{"compound": "amorphous Ru56W44 oxide", "method": "ML-r2SCAN+rVV10", "remark": "a learned potential made the glass", "energy of formation ΔE_f [eV per atom]": -1.87}
{"compound": "crystalline ReZr on amorphous HfO2", "method": "ML-DFT (r2SCAN)", "remark": "a learned potential made the glass", "unrelaxed work of adhesion [J m-2]": 3.96}
{"compound": "HfPdAl2", "space_group": "Cmcm", "method": "ML-DFT (r2SCAN)", "plasma frequency [eV]": 3.93}
{"compound": "IrMo on amorphous Al2O3 with 4.5 O/nm² between them", "method": "ML-DFT (r2SCAN)", "remark": "a learned potential made the glass; this method failed a lab check", "effective work function [eV]": 5.08}